# Estimates from a network trained on simulations

ML-r²SCAN predicts that monoclinic Cr2Pu3Cs3O14 (P21/c, #14) has a spacing of the two lowest conduction bands in the spin channel of the CBM of 0.0 eV.
ML-r2SCAN+U+rVV10 gives orthorhombic NiK2Br4 (Cmmm, #65) a spacing of the two lowest conduction bands in the spin channel of the CBM of 0.1 eV.
ML-r2SCAN+U gives orthorhombic Bi2V5Rb9O16 (Fddd, #70) a spacing of the two lowest conduction bands in the spin channel of the CBM of 0.0 eV.
ML-r²SCAN predicts that rhombohedral ReCaF6 (R-3, #148) has a spacing of the two lowest conduction bands in the spin channel of the CBM of 0.0 eV.
ML-r2SCAN+U gives Na2Fe2O(AsO4)2 (P-1) a spacing of the two lowest conduction bands in the spin channel of the CBM of 0.0 eV.
ML-r2SCAN+U gives NaNiVO4 (P21/c) a spacing of the two lowest conduction bands in the spin channel of the CBM of 0.0 eV.
ML-r2SCAN+U predicts that monoclinic VPbO4 (C2/m, #12) has a spacing of the two lowest conduction bands in the spin channel of the CBM of 0.3 eV.
ML-r2SCAN+rVV10 predicts that trigonal Pu2UCs2S6 (P3, #143) has a spacing of the two lowest conduction bands in the spin channel of the CBM of 0.0 eV.